According to ML-r2SCAN+U and HSE06, MnFeTeO6 in P-31c has a static dielectric constant ε0 of 14.5.